Estimated by a model fitted to DFT

Task: estimate the ML-estimated r²SCAN+rVV10 result for YZn (110)/TaRuSb (110) (remark: this method failed a lab check: work of separation).
Answer: work of separation 2.95 J m⁻²

Task: estimate the ML-estimated r²SCAN+rVV10 result for Au (111)/Mg (10$\bar{1}$1).
Answer: work of separation 2.54 J m⁻²

Task: estimate the ML-estimated r²SCAN+rVV10 result for P63/mmc Cd(0001) on R-3c Al2O3(01-12) (remark: this method failed a lab check: work of separation).
Answer: work of separation 0.62 J m⁻²

Q: What does ML-estimated r²SCAN+rVV10 give for Cu$_{2}$ZnSiTe$_{4}$ (103)/SiC (111)A (F$\bar{4}$3m)?
A: The work of separation is 1.85 J m⁻².

Task: estimate the ML-estimated r²SCAN+rVV10 result for Ta$_{2}$N (10$\bar{1}$0)/SrMg$_{2}$N$_{2}$ (0001) (remark: this method failed a lab check: work of separation).
Answer: work of separation 2.25 J m⁻²

Q: What does ML-estimated r²SCAN+rVV10 give for PtIn$_{2}$ (110)/ZnTe (100) (remark: this method failed a lab check: work of separation)?
A: The work of separation is 0.89 J m⁻².

Q: What does ML-estimated r²SCAN+rVV10 give for Ti$_{3}$Al (20$\bar{2}$1)/Cd (10$\bar{1}$0)?
A: The work of separation is 2.51 J m⁻².

Q: What does ML-estimated r²SCAN+rVV10 give for PtAs$_{2}$ (100)/InGaAs$_{2}$ (100) [zincblende (110)]?
A: The work of separation is 1.27 J m⁻².

Q: What does ML-estimated r²SCAN+rVV10 give for Pm-3m VRh3(100) on Pm-3m HoTl(111)?
A: The work of separation is 3.72 J m⁻².

Task: estimate the ML-estimated r²SCAN+rVV10 result for BeSiN$_{2}$ (100)/Te$_{2}$SO$_{7}$ (010).
Answer: work of separation 0.9 J m⁻²

Q: What does ML-estimated r²SCAN+rVV10 give for YPt$_{3}$ (100)/BaH$_{2}$ (100) (remark: this method failed a lab check: work of separation)?
A: The work of separation is 2.42 J m⁻².

Q: What does ML-estimated r²SCAN+rVV10 give for Ba$_{2}$SnO$_{4}$ (001)/Ga$_{4}$GeO$_{8}$ (001)?
A: The work of separation is 1 J m⁻².

Q: What does ML-estimated r²SCAN+rVV10 give for ferroelectric orthorhombic HfO$_{2}$ (100)/CaO (100)?
A: The work of separation is 1.46 J m⁻².

Task: estimate the ML-estimated r²SCAN+rVV10 result for C2/m Ni3Sn4(100) on Pm-3n Nb3Sn(100).
Answer: work of separation 3.5 J m⁻²

Task: estimate the ML-estimated r²SCAN+rVV10 result for BaBiO$_{3}$ (10$\bar{1}$)/AlSb (110).
Answer: work of separation 2.28 J m⁻²

Task: estimate the ML-estimated r²SCAN+rVV10 result for Pb (001) in contact with Ti-terminated Ti$_{5}$Si$_{3}$ (10$\bar{1}$1) (remark: this method has passed no lab check, and failed one on pairs that react).
Answer: work of separation 1.91 J m⁻²

Q: What does ML-estimated r²SCAN+rVV10 give for Ta$_{2}$O$_{5}$ (110)/AlWO$_{4}$ (20$\bar{1}$)?
A: The work of separation is 0.65 J m⁻².

Task: estimate the ML-estimated r²SCAN+rVV10 result for Au(111) on MgTiO3(10−14) (ilmenite structure) (remark: this method failed a lab check: a work of adhesion's change between two substrates).
Answer: work of separation 0.68 J m⁻²

Q: What does ML-estimated r²SCAN+rVV10 give for LaTe (100)/Mg$_{2}$SiO$_{4}$ (100) (remark: this method failed a lab check: work of separation)?
A: The work of separation is 0.87 J m⁻².

Task: estimate the ML-estimated r²SCAN+rVV10 result for Y$_{3}$Ge$_{4}$ (001)/VN (100).
Answer: work of separation 1.49 J m⁻²

Q: What does ML-estimated r²SCAN+rVV10 give for NiB (010)/ScGe$_{2}$ (010)?
A: The work of separation is 2.61 J m⁻².

Task: estimate the ML-estimated r²SCAN+rVV10 result for Fm-3m Ir(100) on I-42d AgGaS2(110) (remark: this method failed a lab check: work of separation).
Answer: work of separation 2.57 J m⁻²

Task: estimate the ML-estimated r²SCAN+rVV10 result for Fm-3m Al(110) on R-3m RbErS2(10-14) (remark: this method failed a lab check: work of separation).
Answer: work of separation 0.65 J m⁻²

Task: estimate the ML-estimated r²SCAN+rVV10 result for AuSn (0001)/TiTe$_{2}$ (0001).
Answer: work of separation 0.89 J m⁻²